Estimates for ideal, clean interfaces

orthorhombic OsP2(010) on top of tetragonal NiSi3P4(102)
functional: ML-r²SCAN+rVV10
work of separation: 2.53 J/m2

monoclinic MoO2(100) on top of orthorhombic RuGa2(001)
functional: ML-r²SCAN+rVV10
remark: this method failed a lab check: work of separation
work of separation: 1.69 J/m2